Surrogate-model predictions for real and hypothetical materials (not first-principles results)

With ML-r²SCAN+rVV10, we obtain for the hexagonal BN(0001)/Pb2O3(10-1) interface (remark: this method failed a lab check) a work of separation of 0.32 J/m².